A fitted model's guesses (not simulated directly).

We ran an ML model of a dielectric-dependent hybrid + SOC on the interface of AgNbO3 with BiYO3, pseudomorphic on CaZrO3(001) (remark: this method failed a lab check) and found that its VBO (AgNbO3 relative to BiYO3) is -0.28 eV. When S diffusion via vacancies in KTlBiAsS6 [P2_1, no. 4] (ion charge: -2, path: the easiest) is calculated with ML-HSE06 on a learned potential's paths, the diffusion barrier is 0.65 eV. We ran ML-r2SCAN+rVV10 on a neutral vacant Ca site in Ca21Zn4Sb8 [Cmce, no. 64] (Ca-rich conditions) and found that its E_form is 0.64 eV. When the interface between RhPb2 and AlN(000-1) is calculated with ML-r2SCAN with HSE06 band edges (remark: this method failed a lab check), the n-type SBH is 3.76 eV. We ran ML-r2SCAN on crystalline Pd on amorphous HfO2 with 4.5 O/nm² between them (remark: a learned potential made the glass) and found that its work of separation with slabs frozen at the interface geometry is 1.87 J/m2. We ran ML-r2SCAN on LiMgGdF6 [P42nm] and found that its electron band mass is 42 m0. We ran ML-r2SCAN+rVV10 on C6H8Cl2N4O8 [P21/c] and found that its electron band mass is 7.7 m0. We ran ML-r2SCAN on CuPt2Se3 [P2/m, no. 10] and found that its shear elastic modulus is 33.4 GPa. When Ag3SbO4 [Pmn2_1, no. 31] is calculated with ML-HSE06, the predicted band gap is 0.92 eV. When amorphous Si0.83Al0.17O0.86N0.7 is calculated with ML-r2SCAN+rVV10 (remark: a learned potential made the glass), the per-atom formation energy is -2.05 eV per atom. When a vacant Br site in C7H8AuBrN2 [P-1, no. 2] is calculated with ML-r2SCAN with HSE06 band edges (remark: further charges may be stable), the (1+/0) defect level above the top of the valence band is 1.93 eV. We ran ML-r2SCAN+rVV10 with HSE06 band edges on Cr(110) bonded to Ta3N5(011) and found that its n-type SBH is 0.12 eV. When a-ZrO2 with an OsAl overlayer is calculated with ML-r2SCAN (remark: a learned potential made the glass), the work of separation with slabs frozen at the interface geometry is 2.75 J/m2. We ran ML-DD-r2SCANH with spin-orbit coupling on Ag2Ge3Br8 [I2_13, no. 199] and found that its predicted band gap is 3.67 eV. We ran ML-r2SCAN on Au5Ir [Cmmm, no. 65] and found that its plasma frequency ω_p is 5.38 eV. We ran an ML model of the study of a defect (r2SCAN, against HSE06's band edges) on a Pb atom occupying a H lattice site in C12H16BrNO3 [P-1, no. 2] (remark: further charges may be stable) and found that its ΔH_f of the defect at E_F = E_VBM + E_g/2 in its most favorable growth limit is 2.77 eV. We ran ML-r2SCAN on the (11-1) facet of bismuth antimonate [C2/c, no. 15] (from the bulk band edges) and found that its valence band maximum below the vacuum level is 6.56 eV. When CuZn(110) bonded to KBr(001) is calculated with ML-r2SCAN+rVV10 with HSE06 band edges, the n-type SBH is 2.96 eV. We ran ML-r2SCAN+rVV10 on Fr2K2CdSb2 [R-3m, no. 166] (remark: without LO-TO splitting) and found that its highest optical phonon frequency at Γ is 201 cm⁻¹. When monolayer SnS on IrTe2 is calculated with ML-r2SCAN+rVV10 with HSE06 band edges (remark: this method failed a lab check), the n-type SBH is 1.52 eV. When Y6Ni23 [Fm-3m] is calculated with ML-r2SCAN, the bulk modulus is 146 GPa. We ran ML-r2SCAN+U on Ba2ScFe3O8 [P4/mmm, no. 123] and found that its formation energy per atom is -2.51 eV per atom. We ran ML-HSE06 on the (100) surface of BaY2O4 [Pnma] (from the bulk band edges) and found that its valence band maximum below the vacuum level is 4.00 eV. We ran an ML model of a dielectric-dependent hybrid + SOC on the interface of NaNbO3 with Ba0.5Pb0.5TiO3, pseudomorphic on NaTa0.5Nb0.5O3(001) (remark: this method failed a lab check) and found that its VBO (NaNbO3 relative to Ba0.5Pb0.5TiO3) is -1.26 eV.